Estimates, from a fitted model

# ML-estimated volume per atom [Å³]
LaH3SiPO7 | 10.77
GaBr | 28.2
Cs2LiScF6 (Fm-3m) | 16.89
Ir0.84Ni0.036Ru0.024Os0.1 | 14.11
LaGe3P5 | 21.3
Er3Fe4.9Pr0.1O12 | 11.77
triclinic Er2Te2Se2O13 (P-1) | 14.12
ordered CeZn2.5Mg0.5 | 20.7
Mn3P7 (Im-3m) | 13.45
CdLaNaO3 | 14.89
Ti5Rh6Si | 14.39
NiAlH4O2F5 | 9.25
Ba0.95Sr0.05CoO3 | 13.26
CrTiSbO6 | 10.60
Hg2TeO2.4S0.6 | 20.5
IrBi2Al2Ca5O13Cl | 14.60